Machine-learning estimates, not calculations

estimated HSE06 hybrid DFT run on cubic scandium(III) oxide, complex formed by niobium substituting for scandium and silicon substituting for oxygen finished: binding energy (positive if they attract) (Nb_Sc(+1) + Si_O(-1) → Nb_Sc–Si_O(0)) = 2.5 eV
surrogate HSE06 hybrid DFT run on alpha-Al2O3 [R-3c], Hf on Al's site next to Sn on Al's site finished: binding energy (positive if they attract) (between neutral defects) = 2.62 eV
ML-estimated HSE06 hybrid DFT run on β-Ga2O3 [C2/m], Nb on Ga's site next to S on O's site finished: binding energy (positive if they attract) (Nb_Ga(+2) + S_O(+2) → Nb_Ga–S_O(+4)) = -1.13 eV
ML-estimated HSE06 hybrid DFT run on anatase titanium(IV) oxide, complex formed by chlorine substituting for oxygen and silicon substituting for oxygen finished: binding energy (positive if they attract) (Cl_O(+1) + Si_O(+2) → Cl_O–Si_O(+3)) = 0.31 eV
ML-HSE06 hybrid DFT run on α-quartz silicon(IV) oxide [P3₂21, no. 154], complex formed by beryllium substituting for silicon and lithium in an interstitial position finished: binding energy (positive if they attract) (between neutral defects) = 7.25 eV
estimated HSE06 hybrid DFT run on monoclinic HfO2 [P21/c], Be on Hf's site next to Te on O's site finished: binding energy (positive if they attract) (Be_Hf(-2) + Te_O(0) → Be_Hf–Te_O(-2)) = 2.01 eV
ML-predicted HSE06 hybrid DFT run on monoclinic ZrO2 [P21/c], I on O's site next to N on O's site finished: binding energy (positive if they attract) (I_O(+1) + N_O(+5) → I_O–N_O(+6)) = 0.19 eV
estimated HSE06 hybrid DFT run on zinc-blende GaAs [F-43m], Te on As's site next to Zr on Ga's site finished: binding energy (positive if they attract) (Fermi level at mid-gap) = -0.34 eV